Values estimated by a neural network.

ML-r2SCAN+rVV10 predicts that monoclinic C14H14Br2Sn4Pb (P2/c, no. 13) has a mean electron effective mass of 0.73 electron masses.